ML estimates for materials that may not exist:

formula; space group; system; theory; IP [eV]
disilicon dinitride oxide; No. 73; (1 1 1)-oriented surface; ML-r²SCAN; 6.60